Surrogate-model predictions (not simulated directly).

| Compound | Space group | Method | Estimated band gap Eg [eV] |
|---|---|---|---|
| potassium ruthenium fluoride K2RuF6 | #167 | ML-r2SCAN | 0.6 |
| HfGe4O10 | P-1 | ML-TASK | 4.2 |
| yttrium scandium sulfide Y2Sc3S6 | #12 | ML-r2SCAN | 0.0 |
| barium strontium gallium germanide Ba2Sr4Ga13Ge | #181 | ML-r2SCAN | 0.0 |
| Ga4Al2Te3S3 | Cmc21 | ML-r2SCAN+rVV10 | 1.4 |
| strontium titanium oxide SrTi2O4 | #38 | ML-r2SCAN+U | 0.6 |
| intermetallic ScMnFe2 | #225 | ML-r2SCAN | 0.0 |
| Sc7Ni3C3Se5 | Pm | ML-r2SCAN | 0.0 |